ML estimates for known or invented materials (not first-principles results):

Q: What does ML-r2SCAN meta-GGA give for CuLi6Ge2O8 [C2/c, #15] (remark: without LO-TO splitting)?
A: The top zone-centre optical mode is 764 cm-1.